- monolayer BiOCl/TaSe2: ML-r²SCAN+rVV10 with HSE06 band edges (remark: this method failed a lab check) electron barrier height 0.93 eV
- monolayer α-In2Se3 (octahedral In down)/Os(0001): ML-r²SCAN+rVV10 with HSE06 band edges (remark: this method failed a lab check) electron barrier height -0.21 eV
- monolayer WSi2N4/Ni(111): ML-r²SCAN+rVV10 with HSE06 band edges (remark: this method failed a lab check) electron barrier height 0.78 eV
- monolayer Bi2Te3 on 1T-TaSe2: ML-r²SCAN+rVV10 with HSE06 band edges (remark: this method failed a lab check) electron barrier height -0.08 eV
- monolayer ZrSe2 on Sb(01-12): ML-r²SCAN+rVV10 with HSE06 band edges (remark: this method failed a lab check) electron barrier height 0.23 eV
- monolayer SnS2/Ca2N: ML-r²SCAN+rVV10 with HSE06 band edges (remark: this method failed a lab check) electron barrier height 0.14 eV
- monolayer ZrS2 on ZrSiSe: ML-r²SCAN+rVV10 with HSE06 band edges (remark: this method failed a lab check) electron barrier height 0.28 eV
- monolayer PdSe2/NiSi2(110): ML-r²SCAN+rVV10 with HSE06 band edges (remark: this method failed a lab check) electron barrier height 0.96 eV
- monolayer PdS2 on HfN(100): ML-r²SCAN+rVV10 with HSE06 band edges (remark: this method failed a lab check) electron barrier height 0.96 eV
- monolayer Bi2Te3/TiC(100): ML-r²SCAN+rVV10 with HSE06 band edges (remark: this method failed a lab check) electron barrier height -0.48 eV
- monolayer ZrSe2/Mg(0001): ML-r²SCAN+rVV10 with HSE06 band edges (remark: this method failed a lab check) electron barrier height 0.23 eV
- monolayer WS2/Ir(110): ML-r²SCAN+rVV10 with HSE06 band edges (remark: this method failed a lab check) electron barrier height 0.94 eV